According to ML-r2SCAN+rVV10, C9H17NO6 (P21) has a predicted band gap of 5.2 eV.